ML-r2SCAN and HSE06 gives the titanium tungsten oxide TiW2O8 in C2/m, no. 12 a static dielectric constant κ of 28.2.